ML estimates for materials that may not exist:

When Al4CO4(110) on top of SrZnF4(001) is calculated with ML-r²SCAN+rVV10 with HSE06 band edges, the valence band offset of Al4CO4 with respect to SrZnF4 is 3.35 eV.